Properties predicted by machine learning for real and hypothetical materials (not simulated directly):

formula & symmetry & case & theory & remark & result \\
\hline
rubidium vanadium gold carbide (RbV5AuC12) & Imm2 & - & ML-GGA-PBEsol & - & predicted energy band gap 0.00 eV \\
Rb32Pt(SO4)8Te7 & R3 & - & ML-r²SCANh & - & predicted energy band gap 2.69 eV \\
orthorhombic germanium monosulfide (100) on top of rhombohedral indium fluoride (0001) & - & - & ML-r²SCAN+rVV10 & this method failed a lab check & work of separation W_sep 0.37 J/m2 \\
niobium disilicide/diamond(110) metal-semiconductor junction & - & - & ML-r²SCAN with HSE06 band edges & this method failed a lab check & barrier height Φ_Bn 4.30 eV \\
interface between palladium(111) and indium tantalate (010) & - & - & ML-r²SCAN+rVV10 with HSE06 band edges & - & barrier height Φ_Bn 2.38 eV \\
intermetallic Zr6MgSn2 & P-62m & - & ML-r²SCAN & - & shear modulus μ 50 GPa \\
intermetallic SrZn3In9 & C2/m & - & ML-r²SCAN+rVV10 & - & shear modulus μ 9.6 GPa \\
K2Ag2CdBr6 & C2/m & - & ML-r²SCAN+rVV10 & - & conduction-band effective mass 0.36 mₑ \\
manganese tin germanide (MnSnGe) & Pnma & (100) facet & ML-r²SCAN & - & workfunction 4.47 eV \\
Fm-3m MgO(100) on P21/m V2O5(001) & - & - & ML-r²SCAN+rVV10 with HSE06 band edges & - & valence band step from V2O5 to MgO 1.73 eV \\
cubic ZrIr3(100)/orthorhombic AlO2H(100) Schottky contact & - & - & ML-r²SCAN+rVV10 with HSE06 band edges & this method failed a lab check & barrier height Φ_Bn 3.11 eV \\
monolayer MoS2 on IrTe2 & - & - & ML-r²SCAN+rVV10 & - & unrelaxed work of adhesion 0.30 J/m2 \\
SbAlPt2(101) surface & P4/mmm & - & ML-r²SCAN & - & surface energy γ 0.67 J/m2 \\
C16H17NO4S2 & P-1 & - & ML-r²SCAN+rVV10 & - & heat of formation -0.18 eV per atom \\
ZnCdSe (Zn content 31.25%)/In0.5625Ga0.4375As0.0625P0.9375 heterostructure, (110) orientation, at the in-plane lattice constant of InP & - & - & ML-HSE06 + SOC & this method failed a lab check & valence band step from In0.5625Ga0.4375As0.0625P0.9375 to Zn0.3125Cd0.6875Se -0.48 eV \\
La0.5Bi0.5Al0.25Sc0.75O3/PbTiO3 on SrZrO3(001) & - & - & an ML model of a dielectric-dependent hybrid + SOC & this method failed a lab check & conduction band step from La0.5Bi0.5Al0.25Sc0.75O3 to PbTiO3 -0.98 eV \\